According to ML-DFT (r2SCAN), a neutral vacant Ca site (Va(Ca)) in CaRh2P2 (calcium rhodium phosphide) (space group I4/mmm, tetragonal) (in the calcium-rich limit) has a defect formation enthalpy ΔH_f of 2.66 eV.

At the ML-DFT (r2SCAN) level, K2ScZn8Ag7 intermetallic (space group P-62m, hexagonal) shows a shear elastic modulus of 14.9 GPa.

At the ML-r²SCAN+rVV10 level, monolayer PbI2 contacted by Co(0001) shows an unrelaxed work of adhesion of 0.59 J/m^2.

At the ML-r²SCAN, from the Fermi surface level, Au2InSn3 (space group P-4m2) shows a mean plasma frequency of 5.98 eV.

According to ML-r²SCAN+rVV10, the (111) surface of Zr6Ru7Ni16 intermetallic (space group Fm-3m, cubic) has an E_surf of 2.61 J/m^2.

According to ML-DFT (r2SCAN), the (100) surface of In4Sb2O9 (space group Pbam) has an E_surf of 0.68 J/m^2.

According to ML-DFT (r2SCAN), Os3W/ZrO2 (remark: a learned potential made the glass; this method failed a lab check) has an effective work function (EWF) of 4.39 eV.

At the ML-DFT (PBEsol) level, Eu2O3 (space group P-3m1) (remark: without LO-TO splitting) shows a maximum zone-center phonon frequency (no LO-TO splitting) of 458 1/cm.

At the ML-r²SCAN+rVV10 level, amorphous Sr28Zr27Ti24La21 oxide (remark: a learned potential made the glass) shows a gravimetric density of 4.98 g/cm3.

According to ML-DFT (r2SCAN), CsUTaO6 (cesium uranium tantalum oxide) (space group P21/c, monoclinic) has a hole effective mass of 5.0 m0.

According to ML-DFT (r2SCAN), DyPrO3 (dysprosium praseodymium oxide) (space group R-3, rhombohedral) has a static k value of 16.9.

At the ML-r²SCAN+rVV10 with HSE06 band edges level, a Ba3P4(110)/RuSe2(100) junction shows a VBM of Ba3P4 relative to RuSe2 of 0.84 eV.